# Properties predicted by machine learning for real and hypothetical materials (not simulated directly)

When Li<sub>5</sub>NbO<sub>4</sub> in P6<sub>3</sub>/mmc, #194 is calculated with ML-r²SCAN (remark: without LO-TO splitting), the top zone-centre optical mode is 745 cm⁻¹.
When Y<sub>3</sub>Hf<sub>2</sub>N<sub>4</sub> in C2/m, #12 is calculated with ML-r²SCAN (remark: without LO-TO splitting), the top zone-centre optical mode is 558 cm⁻¹.